Estimates, from a fitted model

For each compound: ML-estimated band gap [electronvolts]; ML-estimated θ_D [kelvins]; ML-estimated bulk modulus B [GPa]; ML-estimated formation energy [eV atom⁻¹]; ML-estimated thermal conductivity [W m⁻¹ K⁻¹]
ZrCs0.7Rb0.3CuS3 = 1.4, 242, 41.6, -1.46, 0.89
Ta2Pt2.94Co0.06S8 = 1.1, 213, 34.3, -0.76, 4.72
Al3K2CsSe6 = 3.5, 167, 18.3, -1.37, 0.90
HgGa2Te4 = 1.3, 178, 32.2, -0.38, 1.26
ZnSrSeO = 3.1, 286, 65, -2.03, 2.43
ZnLi2GeS2Se2 = 2.6, 291, 45.7, -0.98, 2.96
Zn0.96Cu0.04O [Fm-3m] = 3.3, 436, 157, -1.73, 8.8
monoclinic RbIn0.25Ga0.75Se2 [C2/c] = 2.5, 167, 22.8, -1.11, 0.85
In1.6Sm0.4HgSe4 = 1.4, 169, 39.4, -0.73, 0.69
Rb2ReBr6 = 2.0, 124, 14.8, -1.23, 0.65
Ce0.98Gd0.02S2 = 1.8, 313, 82, -2.12, 1.82
Ir4SrSe8 = 0.68, 247, 103, -0.61, 2.10
SnGa4Cd4Se12 = 2.1, 204, 37.2, -0.69, 1.41
Lu0.7Tb0.3VO4 = 3.6, 407, 138, -3.15, 6.4
Ag3Er2KTe5 = 1.3, 170, 38.5, -0.95, 0.64
PbBa2SO3 = 2.0, 220, 51, -2.22, 0.98
Rb0.05Cs0.95Cl = 8.1, 168, 18.0, -2.30, 0.75
orthorhombic Na2Ga2GeS5.85Se0.15 [Fdd2] = 3.2, 249, 27.3, -0.98, 1.28
ZnSrRb2P2S8 = 3.6, 227, 23.0, -1.16, 0.82
BaAl1.82Ga0.18B2O7 = 5.9, 413, 81, -3.11, 3.23
CuAl0.6Ga0.4Te2 = 1.6, 229, 52, -0.42, 4.06
Pd0.85Ni0.15S = 0.61, 280, 115, -0.42, 4.35
monoclinic Sr3P12.6As1.4 [P21/c] = 1.6, 277, 32.7, -0.58, 1.66
Rb0.9Cs0.1PPbO4 = 4.3, 238, 30.4, -2.22, 1.12